ML estimates (not first-principles results):

Calculations on KAg$_2$RhF$_6$ (R-3, no. 148) with ML-r2SCAN yield a hole mass of 15 m_e. Calculations on NaBaAlTeO$_6$ (F-43m, no. 216) with ML-r2SCAN yield a hole mass of 2.0 m_e. With ML-r2SCAN, we obtain for SnHg$_2$Te$_2$S (Cm, no. 8) a hole mass of 0.4 m_e. Calculations on In3VO7 (Cmcm) with ML-r2SCAN yield a hole mass of 1.9 m_e. Calculations on TlCd$_4$HgAsCl$_8$ (C2, no. 5) with ML-r2SCAN+rVV10 yield a hole mass of 1.4 m_e. Calculations on C20H16Br6N4O4 (P-1) with ML-r2SCAN+rVV10 yield a hole mass of 7 m_e. Calculations on YIn$_3$N$_4$ (Pnnm, no. 58) with ML-HSE06 with spin-orbit coupling where it matters, averaged at 300 K, over all directions yield a mean hole mass in HSE06 of 1.4 mₑ. Calculations on C10H9NO5S (P-1) with ML-r2SCAN yield a hole mass of 9 m_e. With ML-r2SCAN, we obtain for Hg$_3$S$_2$I$_2$ (I2$_1$3, no. 199) a hole mass of 2.6 m_e. Calculations on MgMn$_3$Se$_4$ (P-4m2, no. 115) with ML-r2SCAN+rVV10 yield a hole mass of 2.1 m_e. Calculations on Cs2K3TlCl6 (C2/m) with ML-r2SCAN+rVV10 yield a hole mass of 6 m_e. Calculations on RbSb4F13 (I4/m) with ML-r2SCAN+rVV10 yield a hole mass of 6 m_e. Calculations on Te3H9Cl3P2 (P21/c) with ML-r2SCAN+rVV10 yield a hole mass of 1.4 m_e. With ML-r2SCAN+U, we obtain for Ra$_3$Mn$_2$PuO$_9$ (P-1, no. 2) a hole mass of 4 m_e. Calculations on Ca$_3$Fe$_2$O$_6$ (I4/mmm, no. 139) with ML-r2SCAN+U yield a hole mass of 1.1 m_e. Calculations on K$_7$O$_2$IBr$_2$ (I4/mmm, no. 139) with ML-r2SCAN+rVV10 yield a hole mass of 1.8 m_e. Calculations on TlAlI$_4$ (P2$_1$/m, no. 11) with ML-r2SCAN+rVV10 yield a hole mass of 1.7 m_e. Calculations on SrRb2S2 (P-3m1) with ML-r2SCAN yield a hole mass of 2.2 m_e. With ML-r2SCAN+rVV10, we obtain for FrCs$_2$Sb$_2$AsS$_9$ (P2$_1$, no. 4) a hole mass of 5 m_e. Calculations on FrLaF$_4$ (P4$_2$/mmc, no. 131) with ML-r2SCAN yield a hole mass of 5 m_e. Calculations on K3Rb3MgBr8 (R-3m) with ML-r2SCAN+rVV10 yield a hole mass of 8 m_e. Calculations on La$_2$TiO$_5$ (Cmc2$_1$, no. 36) with ML-r2SCAN yield a hole mass of 3.0 m_e. With ML-r2SCAN, we obtain for RbCdB$_3$O$_6$ (C2/c, no. 15) a hole mass of 4 m_e. Calculations on CsNbGeAsS$_8$ (C222$_1$, no. 20) with ML-r2SCAN+rVV10 yield a hole mass of 7 m_e. With ML-r2SCAN, we obtain for Dy$_4$BeGe$_2$O$_{11}$ (P-1, no. 2) a hole mass of 5 m_e. Calculations on BaGaThN$_3$ (C2/c, no. 15) with ML-r2SCAN+rVV10 yield a hole mass of 1.3 m_e. Calculations on NaAg2AcF8 (I422) with ML-r2SCAN yield a hole mass of 22 m_e. Calculations on Cs$_2$PbNpO$_6$ (Fm-3m, no. 225) with ML-r2SCAN yield a hole mass of 9 m_e. Calculations on europium(III) bromide (EuBr$_3$) (C2/m, no. 12) with ML-r2SCAN+rVV10 yield a hole mass of 2.9 m_e. Calculations on lithium metaphosphate (LiPO$_3$) (Pnna, no. 52) with ML-r2SCAN+rVV10, averaged at 300 K yield a mean hole mass of 5 mₑ. With ML-r2SCAN, we obtain for Al$_2$Fe$_2$TeWO$_{12}$ (P-1, no. 2) a hole mass of 4 m_e. Calculations on KGe$_3$As$_3$ (Pnma, no. 62) with ML-r2SCAN+rVV10 yield a hole mass of 0.7 m_e.